Rough figures, taken from calculations and perturbed at random.

Entry for the O self-interstitial neighboring F substituting for O in bixbyite yttrium oxide (remark: F_O–O_i(-1) has rearranged away from the named sites; F_O–O_i(-2) has rearranged away from the named sites; at or just beyond a band edge in HSE06): approximate PBE0 (-/2-) charge transition level above the VBM = about 6.0 eV.
The approximate r2SCAN (VASP, relaxed) functional places the ΔΦ_Bn for the carbon dopant replacing germanium at film site 3, next to 1 Ni and 3 Ge atoms, in sample 1 of an amorphous Ni0.50Ge0.50 contact to germanium at -0.1 eV.
The value we adopt for the approximate r2SCAN+rVV10 work of separation of the Pd(001)/orthorhombic perovskite-structured LaInO3(010) interface (remark: this method failed a lab check: a work of adhesion's change between two substrates) is about 2.14 J m⁻².
According to approximate HSE06, the association energy ((N_C-O_C)^3+ formed from N_C^+ + O_C^2+, positive if bound) for N on C's site next to O on C's site in 4H-SiC (P63mc) equals about -1.03 eV.
Q: What is the approximate r2SCAN+rVV10 with HSE06 band edges conduction band lineup (CaF2 measured from AgSbF6) for the CaF2(110)/AgSbF6(110) heterointerface? A: about 4.1 eV.
For a system consisting of hexagonal Si3N4(10-10) grown on CoF2(100), the approximate r2SCAN+rVV10 work of separation is about 1.38 J m⁻².
For the segregation energy per defect of a Σ13(134) CSL boundary in Rh with solute S placed interstitially at site no. 3, approximate r2SCAN (Ansatz, on a learned potential's structure, mesh ang: 44) yields about -2.45 eV.
Turning to Fm-3m Fe3Si(111) on P63/mmc Sc2O2S(0001) (remark: this method failed a lab check: a barrier's change between two metals on one substrate), the approximate r2SCAN+rVV10 with HSE06 band edges hole injection barrier amounts to about 2.34 eV.
The short answer is that the approximate HSE06 change in the band offsets of Si0.5Ge0.5 relative to Ge for carbon replacing germanium or silicon at the interface of Si0.5Ge0.5 grown on (001)-oriented germanium (incorporated dose: 1.55x10^14 at/cm2) (remark: the alloy is an ordered stand-in) is about 0.0 eV.
Going by approximate r2SCAN, the ΔE_seg (GaN bulk → interface) for a substitutional Mg impurity (Al or Ga site) at the Al0.25Ga0.75N/GaN(0001) interface (incorporated dose: 2.85x10^14 at/cm2) should be 0.1 eV.
For a system consisting of P migration by the interstitial mechanism in Al2O3 (R-3c, corundum, charge +5) (remark: r2SCAN's barrier changed by +0.91 eV from the smaller supercell to the larger, so it may not be converged in the cell's size), the approximate HSE06 energy barrier for three-dimensional migration is about 3.88 eV.
What does approximate r2SCAN give for the upper limit on E_mig for 3D diffusion of N migration by the interstitial mechanism in WSe2 (P63/mmc, bulk 2H, charge -1)? about 4.0 eV.
Approximate HSE06 energy barrier for three-dimensional migration for Pt migration by the interstitial mechanism in Y2O3 (Ia-3, bixbyite, charge +2): 1.3 eV.
The short answer is that the approximate HSE06 association energy ((F_S-Re_Mo)^+ formed from F_S^0 + Re_Mo^+, positive if bound) for Re substituting for Mo neighboring F substituting for S in 2H-molybdenum disulfide (P63/mmc) (remark: the donor level of Re_Mo is probably too deep) is about -0.5 eV.
Evaluating the association energy (neutral pair from neutral constituents, positive if bound) for interstitial H neighboring Li substituting for Ga in beta-gallium oxide (C2/m) with approximate HSE06 gives about 3.55 eV.
We consider the Cu2ZnSnSe4(100)/AlAs(100) heterointerface, for which the approximate r2SCAN+rVV10 with HSE06 band edges conduction band lineup (Cu2ZnSnSe4 measured from AlAs) is about -0.5 eV.
